Calculated results with some random noise added

approximate HSE06 predicts that calcium on the gallium site neighboring arsenic on the nitrogen site (CaGa–AsN) in wurtzite GaN [P63mc] (remark: As_N–Ca_Ga can rearrange into a lower defect) has a binding energy (positive if they attract) (As_N(0) + Ca_Ga(0) → As_N–Ca_Ga(0)) of 0.44 eV. approximate HSE06 gives the oxygen vacancy neighboring aluminum on the magnesium site (VO–AlMg) in rock-salt MgO a transition level above valence band (+2/+1) of 3.15 eV. approximate HSE06 gives hydrogen in an interstitial position neighboring nitrogen at a substitutional site (H(i)–N(Si)) in diamond cubic Si a binding energy (positive if they attract) (Fermi level at the conduction band's bottom) of 1.88 eV. approximate HSE06 gives the copper vacancy neighboring nitrogen on the oxygen site (VCu–NO) in Cu2O [Pn-3m] (remark: the host may rearrange around v_Cu(0)) a binding energy (positive if they attract) (between neutral defects) of 0.13 eV. approximate HSE06 predicts that zinc on the aluminum site neighboring germanium on the aluminum site (ZnAl–GeAl) in wurtzite AlN [P63mc] has a binding energy (positive if they attract) (Ge_Al(+1) + Zn_Al(0) → Ge_Al–Zn_Al(+1)) of 0.33 eV. approximate HSE06 gives Be on C's site next to S on C's site in C [Fd-3m] a binding energy (positive if they attract) (Be_C(-2) + S_C(+1) → Be_C–S_C(-1)) of 3.52 eV. approximate HSE06 predicts that Si on Sc's site next to Si on Sc's site in cubic Sc2O3 [Ia-3] (remark: the host may rearrange around Si_Sc–Si_Sc(+4)) has a transition level above valence band (+4/+3) of 0.12 eV. approximate HSE06 gives vanadium on the silicon site neighboring germanium on the silicon site in 4H-SiC a transition level above valence band (+1/0) of 1.15 eV. approximate HSE06 gives magnesium on the hafnium site neighboring magnesium on the hafnium site (MgHf–MgHf) in m-HfO2 (remark: the host may rearrange around Mg_Hf–Mg_Hf(0)) a binding energy (positive if they attract) (Mg_Hf(0) + Mg_Hf(0) → Mg_Hf–Mg_Hf(0)) of 1 eV. approximate r2SCAN gives Ge migration by the interstitial mechanism in Si3N4 [P63/m] (β-phase, charge 0) a migration barrier (along [0 0 1]) of 0.02 eV. approximate HSE06 gives an oxygen interstitial neighboring lanthanum on the aluminum site (O(i)–La(Al)) in alpha-Al2O3 a binding energy (positive if they attract) (Fermi level at mid-gap) of 0.5 eV. approximate HSE06 gives the gallium vacancy neighboring nitrogen on the oxygen site (VGa–NO) in monoclinic Ga2O3 (remark: N_O–v_Ga can rearrange into a lower defect; v_Ga(+1) can rearrange into a lower defect; the host may rearrange around v_Ga(+1); v_Ga can rearrange into a lower defect) a binding energy (positive if they attract) (N_O(+3) + v_Ga(+1) → N_O–v_Ga(+4)) of 6.65 eV.